Compound & Symmetry & Case & Method & Remark & Result \\
\hline
Cu₅SiGeAu₄ & Pm, monoclinic & - & ML-r2SCAN meta-GGA & - & reflectance at 450 nm 58 % \\
Cs2TiCl6 & Fm-3m & - & ML-r2SCAN + SOC & - & energy separation of the spin-split valence bands 0.0 meV \\
Tl₆Cu₆Sb₈Pb₃S₁₅ & P6₃/mmc, hexagonal & - & ML-r2SCAN meta-GGA & - & sound velocity vT (shear mode) 1.8 km/s \\
Nb₂VSn intermetallic & Ama2, orthorhombic & - & ML-r2SCAN meta-GGA & - & Poisson's ratio 0.35 \\
κ-Hf₉Mo₄P & - & - & ML-r2SCAN meta-GGA & - & reflectance at 633 nm 57 % \\
ZrW2O8 & C2/m & interstitial O & ML-r2SCAN with HSE06 band edges & further charges may be stable & (-/0) acceptor level below the conduction band 2.0 eV \\
RaSr2CaAs2Br2 & P21 & - & ML-r2SCAN meta-GGA & - & r2SCAN Eg w/o SOC 1.7 eV \\
Eu₂Se₄O₁₁ & C2/c, monoclinic & - & ML-r2SCAN shifted to the HSE06 gap & - & ideal PCE at 0.5 μm absorber thickness (direct transitions only) 11 % \\